{"compound": "Ti6C4As", "space_group": "Cmcm", "system": "As and Ti on each other's sites, charge: 0", "method": "ML-r2SCAN meta-GGA", "formation energy of a close antisite pair [eV]": 6.76}
{"compound": "Zr₂Rb₅F₁₃", "space_group": "C2/m, monoclinic", "system": "Rb_Zr + Zr_Rb antisite pair, charge: 0", "method": "ML-r2SCAN meta-GGA", "formation energy of a close antisite pair [eV]": 2.59}
{"compound": "VTaCu₆S₈", "space_group": "P4̄m2, tetragonal", "system": "V–Ta antisite pair, charge: 0", "method": "ML-r2SCAN meta-GGA", "formation energy of a close antisite pair [eV]": 0.35}
{"compound": "Zn6In3Au", "space_group": "P21/m", "system": "In and Au on each other's sites, charge: 0", "method": "ML-r2SCAN meta-GGA", "formation energy of a close antisite pair [eV]": 0.14}
{"compound": "ScZnTlS₃", "space_group": "Cmcm, orthorhombic", "system": "Zn_Sc + Sc_Zn antisite pair, charge: 0", "method": "ML-r²SCAN+rVV10", "formation energy of a close antisite pair [eV]": 1.73}
{"compound": "NbB", "space_group": "Pnma, orthorhombic", "system": "B_Nb + Nb_B antisite pair, charge: 0", "method": "ML-r2SCAN meta-GGA", "formation energy of a close antisite pair [eV]": 10.55}
{"compound": "ordered Ta₀.₅Nb₀.₅O₂", "space_group": "Cmmm, orthorhombic", "system": "Nb_Ta + Ta_Nb antisite pair, charge: 0", "method": "ML-r2SCAN meta-GGA", "formation energy of a close antisite pair [eV]": -0.18}
{"compound": "TaFe₃", "space_group": "Fm3̄m, cubic", "system": "Ta_Fe + Fe_Ta antisite pair, charge: 0", "method": "ML-r2SCAN meta-GGA", "formation energy of a close antisite pair [eV]": 0.36}
{"compound": "CaSi2O5", "space_group": "P-1", "system": "Ca and Si on each other's sites, charge: 0", "method": "ML-r2SCAN meta-GGA", "formation energy of a close antisite pair [eV]": 5.34}
{"compound": "Ag₅Sr", "space_group": "P6/mmm, hexagonal", "system": "Ag_Sr + Sr_Ag antisite pair, charge: 0", "method": "ML-r2SCAN meta-GGA", "formation energy of a close antisite pair [eV]": 2.19}
{"compound": "W₃Zn₇LaO₁₇", "space_group": "P1̄, triclinic", "system": "Zn_W + W_Zn antisite pair, charge: 0", "method": "ML-r²SCAN+U", "formation energy of a close antisite pair [eV]": 1.84}
{"compound": "ordered WGe₀.₅Si₁.₅", "space_group": "Pmmn, orthorhombic", "system": "Ge_Si + Si_Ge antisite pair, charge: 0", "method": "ML-r2SCAN meta-GGA", "formation energy of a close antisite pair [eV]": 0.02}
{"compound": "Ga₅Ti₂Ge", "space_group": "P4/nmm, tetragonal", "system": "Ge_Ti + Ti_Ge antisite pair, charge: 0", "method": "ML-r2SCAN meta-GGA", "formation energy of a close antisite pair [eV]": 2.45}
{"compound": "NiAg₂Zn₂O₂Se₂", "space_group": "I4/mmm, tetragonal", "system": "Ag_Ni + Ni_Ag antisite pair, charge: 0", "method": "ML-r2SCAN meta-GGA", "formation energy of a close antisite pair [eV]": 0.64}
{"compound": "Cr₂Mn", "space_group": "P1, triclinic", "system": "Cr_Mn + Mn_Cr antisite pair, charge: 0", "method": "ML-r2SCAN meta-GGA", "formation energy of a close antisite pair [eV]": -0.08}
{"compound": "Sn₈Zn₁₄Ge₇AsP₂₈", "space_group": "P2₁3, cubic", "system": "Ge_Sn + Sn_Ge antisite pair, charge: 0", "method": "ML-r2SCAN meta-GGA", "formation energy of a close antisite pair [eV]": -0.18}
{"compound": "ZrClV", "space_group": "P6̄2m, hexagonal", "system": "V–Cl antisite pair, charge: 0", "method": "ML-r2SCAN meta-GGA", "formation energy of a close antisite pair [eV]": 2.04}
{"compound": "ordered CsI₀.₂₅Br₀.₇₅", "space_group": "Cmmm, orthorhombic", "system": "Br_I + I_Br antisite pair, charge: 0", "method": "ML-r²SCAN+rVV10", "formation energy of a close antisite pair [eV]": -0.15}
{"compound": "AlPd", "space_group": "P4/mmm, tetragonal", "system": "Al_Pd + Pd_Al antisite pair, charge: 0", "method": "ML-r2SCAN meta-GGA", "formation energy of a close antisite pair [eV]": 2.09}
{"compound": "Al₅V", "space_group": "P6₃22, hexagonal", "system": "Al–V antisite pair, charge: 0", "method": "ML-r2SCAN meta-GGA", "formation energy of a close antisite pair [eV]": 1.45}
{"compound": "GaCdIO₆", "space_group": "P3̄1c, trigonal", "system": "Cd_I + I_Cd antisite pair, charge: 0", "method": "ML-r2SCAN meta-GGA", "formation energy of a close antisite pair [eV]": 5.97}
{"compound": "Co₅Fe", "space_group": "C2/m, monoclinic", "system": "Fe_Co + Co_Fe antisite pair, charge: 0", "method": "ML-r2SCAN meta-GGA", "formation energy of a close antisite pair [eV]": 0.03}
{"compound": "MgMnSi", "space_group": "P4/nmm", "system": "Mg and Mn on each other's sites, charge: 0", "method": "ML-r2SCAN meta-GGA", "formation energy of a close antisite pair [eV]": 1.20}
{"compound": "Pd₂In", "space_group": "Pnma, orthorhombic", "system": "In_Pd + Pd_In antisite pair, charge: 0", "method": "ML-r2SCAN meta-GGA", "formation energy of a close antisite pair [eV]": 1.31}
{"compound": "La8CuGe5", "space_group": "I-4", "system": "Cu and Ge on each other's sites, charge: 0", "method": "ML-r2SCAN meta-GGA", "formation energy of a close antisite pair [eV]": 0.49}
{"compound": "RhLuO₃", "space_group": "R3̄, rhombohedral", "system": "Rh_Lu + Lu_Rh antisite pair, charge: 0", "method": "ML-r2SCAN meta-GGA", "formation energy of a close antisite pair [eV]": 1.94}
{"compound": "CaSnO3", "space_group": "Pm-3m", "system": "Ca and Sn on each other's sites, charge: 0", "method": "ML-r2SCAN meta-GGA", "formation energy of a close antisite pair [eV]": 2.62}
{"compound": "Pb₅Hg₇Ag₂Nb₂S₄", "space_group": "P3m1, trigonal", "system": "Pb_Hg + Hg_Pb antisite pair, charge: 0", "method": "ML-r2SCAN meta-GGA", "formation energy of a close antisite pair [eV]": 0.02}
{"compound": "Hg₃OCl₂", "space_group": "P1̄, triclinic", "system": "Cl_Hg + Hg_Cl antisite pair, charge: 0", "method": "ML-r2SCAN meta-GGA", "formation energy of a close antisite pair [eV]": 2.17}
{"compound": "ZnFePr", "space_group": "P6̄2m, hexagonal", "system": "Fe_Zn + Zn_Fe antisite pair, charge: 0", "method": "ML-r2SCAN meta-GGA", "formation energy of a close antisite pair [eV]": 0.32}
{"compound": "TaBiO₄", "space_group": "I4₁/amd, tetragonal", "system": "Bi_Ta + Ta_Bi antisite pair, charge: 0", "method": "ML-r2SCAN meta-GGA", "formation energy of a close antisite pair [eV]": 2.48}
{"compound": "Cu₂Sc", "space_group": "Fd3̄m, cubic", "system": "Cu_Sc + Sc_Cu antisite pair, charge: 0", "method": "ML-r2SCAN meta-GGA", "formation energy of a close antisite pair [eV]": 1.66}